Machine-learning estimates, not calculations

With ML-estimated r2SCAN, we obtain for F in interstitial configuration in Ir (fcc) a migration energy of 1.13 eV.
Calculations on Au_int(+1) in ZrO2 (monoclinic) with estimated r2SCAN yield a migration energy of 2.4 eV.
With ML-estimated HSE06, we obtain for the Mo_Ga-V_Ga pair [0] in β-Ga2O3 a diffusion barrier of 2.93 eV.
Calculations on Te_O with a neighbouring V_O in the 0 charge state in MgO (Fm-3m) (rock-salt) with surrogate HSE06 yield a migration energy of 4.7 eV.
With estimated r2SCAN, we obtain for mobile interstitial C with charge 0 in HfO2 (monoclinic) a hopping barrier for long-range diffusion of 1.97 eV.
Calculations on migration of interstitial bismuth in Al2O3 (C2/m) (θ-phase, charge +1) with ML-estimated r2SCAN yield a long-range migration barrier of 0.84 eV.
With ML-predicted r2SCAN, we obtain for Au(i)^+1 in wurtzite BeO a migration enthalpy of 0.77 eV.
Calculations on the +2 state of Si atom at an interstitial site in Hf0.5Zr0.5O2 in hafnia's polar orthorhombic form, with Hf and Zr in alternate (001) planes with ML-predicted HSE06 yield an activation energy for migration of 1.78 eV.
With ML-HSE06, we obtain for mobile interstitial Na [+1] in rhombohedral LiTaO3 a migration enthalpy of 1.63 eV.
With ML-estimated HSE06, we obtain for As atom at an interstitial site in charge state 0 in WSe2 (bulk 2H) a migration barrier of 0.93 eV.
With ML-predicted r2SCAN, we obtain for W on C moving with a neighbouring V_C in TiC (rock-salt) an energy barrier for diffusion (excluding formation) of 4.76 eV.
With ML-estimated HSE06, we obtain for the Ni interstitial with charge 0 in SiGe (F-43m) (ordered zinc-blende) a rate-limiting migration barrier of 0.46 eV.
Calculations on Cd interstitial [0] in Si2N2O (orthorhombic) with estimated r2SCAN yield a migration barrier of 0.56 eV.
Calculations on the Se_O-V_O pair, q = -2 in hafnon, HfSiO4 with surrogate HSE06 yield a rate-limiting migration barrier of 4.64 eV.
Calculations on migration of interstitial B in Y2O3 (Ia-3) (bixbyite, charge -1) with ML-predicted r2SCAN yield a hopping barrier for long-range diffusion of 1.96 eV.
Calculations on Sn_N–V_N pair in rock-salt ZrN with estimated r2SCAN yield a migration enthalpy of 4.24 eV.
With estimated r2SCAN, we obtain for interstitially diffusing N carrying total charge -3 in ZnS (F-43m) (zinc-blende) a diffusion barrier of 1.65 eV.
With ML-estimated HSE06, we obtain for the -5 state of vacancy-mediated Na_Y (V_Y partner) in rhombohedral YOF a hopping barrier for long-range diffusion of 2.63 eV.
Calculations on mobile interstitial Br, q = -1 in zircon, ZrSiO4 with ML-HSE06 yield a migration barrier of 0.18 eV.
With estimated HSE06, we obtain for In_i^+1 in CaF2 (Fm-3m) (fluorite-type) a long-range migration barrier of 1.19 eV.
Calculations on the Si_Zn-V_Zn pair [0] in ZnSe (zinc-blende) with estimated r2SCAN yield a kinetic barrier to long-range diffusion of 2.1 eV.
With ML-predicted r2SCAN, we obtain for the interstitial F atom with charge +1 in GaN (wurtzite) a migration barrier of 1.71 eV.
With ML-HSE06, we obtain for Sr(Ge) diffusing via V(Ge), q = -2 in germanium a diffusion barrier of 2.02 eV.
Calculations on interstitial cobalt diffusion in ZnTe (F-43m) (zinc-blende, charge 0) with ML-predicted r2SCAN yield a migration barrier of 0.29 eV.